Learned estimates of DFT results for materials that may not exist (not simulated directly)

Calculations on amorphous Si56B20Al18P6 oxide with ML-r²SCAN (remark: a learned potential made the glass) yield a static relative permittivity of 4.1. Calculations on Cs4PbF6 (R-3c) (temperature: 300) with ML-r²SCAN yield a r2SCAN-BTE orientationally averaged lattice thermal conductivity at 300 K in the isotopically pure limit of 0.6 W/mK. With ML-r²SCAN, we obtain for Ag3Zn2Ge3P6 (P3) an effective mass of a hole (m*h) of 0.5 m_e. Calculations on GeMoO5 (P21/c) with ML-r²SCAN and r²SCAN+rVV10 yield an ε(0) of 21. With ML-r²SCAN, we obtain for the (001) surface of KAlP (C2/m) an E_surf of 0.2 J/m^2. With ML-r²SCAN+rVV10, we obtain for a Zn(101̄0) contact to monolayer InSe a rigid work of separation of 0.3 J/m^2. Calculations on the orthorhombic Co₂Si(001)/tetragonal Ba₂OTe(001) interface with ML-r²SCAN+rVV10 with HSE06 band edges (remark: this method failed a lab check) yield an electron Schottky barrier of 0.5 eV. With ML-r²SCAN+rVV10 with HSE06 band edges, we obtain for F-43m GaP(110) on Fm-3m LiCl(100) a valence band offset ΔEv (positive if lower in LiCl) of 2.9 eV. Calculations on hexagonal Hf₅Ge₃(101̄0) on a cubic BaSnO₃(110) substrate with ML-r²SCAN+rVV10 (remark: this method failed a lab check) yield a work of separation (WoS) of 3.9 J/m^2. Calculations on gallium-site calcium in Ga₂O₃ (gallium oxide) (No. 12) with ML-r²SCAN (remark: further charges may be stable) yield an ε(0/−) − Ev of 1.0 eV. With ML-r²SCAN+rVV10, we obtain for Lu₂Te₂S (No. 72) (at 300 K) a lattice thermal conductivity κl in the absence of isotopic disorder of 1.7 W/mK. With ML-r²SCAN, we obtain for amorphous In88Sr12 oxide (remark: a learned potential made the glass) a static relative permittivity of 15.